Machine-learning estimates, not calculations

Within ML-predicted r2SCAN+rVV10, hexagonal KSnAs (10-10) on hexagonal SrAs (10-10) is found to have a work of separation of 0.8 J m-2.
trigonal Ag2F (10-10) on orthorhombic SrHfO3 (010) was studied in ML-predicted r2SCAN+rVV10 (remark: this method failed a lab check: work of separation), where its work of separation equals 1.7 J m-2.
Within ML-predicted r2SCAN+rVV10, orthorhombic Ta3N5 (001) on CdSb-type ZnAs (001) is found to have a work of separation of 1.3 J m-2.
Within ML-predicted r2SCAN+rVV10, monoclinic TaAs2 (20-1) on cubic PtSn2 (111) is found to have a work of separation of 1.2 J m-2.
face-centered cubic Ag (110) on orthorhombic Si2N2O (100) was studied in ML-predicted r2SCAN+rVV10 (remark: this method failed a lab check: work of separation), where its work of separation equals 1.7 J m-2.
Within ML-predicted r2SCAN+rVV10, hexagonal PtSb (10-10) on L21 Co2FeAl (110) is found to have a work of separation of 2.7 J m-2.
Within ML-predicted r2SCAN+rVV10, cubic SrPd2 (100) on tetragonal AgGaSe2 (101) (remark: this method failed a lab check: work of separation) is found to have a work of separation of 1.9 J m-2.
Ce(001) on BeO(10−10) (wurtzite structure) was studied in ML-predicted r2SCAN+rVV10 (remark: this method failed a lab check: a work of adhesion's change between two substrates), where its work of separation equals 0.9 J m-2.
trigonal CaO2H2 (0001) on 6H SiC (0001)A was studied in ML-predicted r2SCAN+rVV10, where its work of separation equals 1 J m-2.
Within ML-predicted r2SCAN+rVV10, the interface between Bi (0001) and N-terminated MoN (11−20) (remark: this method has passed no lab check, and failed one on pairs that react) is found to have a work of separation of 0.5 J m-2.
Within ML-predicted r2SCAN+rVV10, cubic HfRu (100) on orthorhombic SrZnO2 (100) (remark: this method failed a lab check: work of separation) is found to have a work of separation of 2.2 J m-2.
the interface between Pt (001) and NbN (110) was studied in ML-predicted r2SCAN+rVV10 (remark: this method has passed no lab check, and failed one on pairs that react), where its work of separation equals 4 J m-2.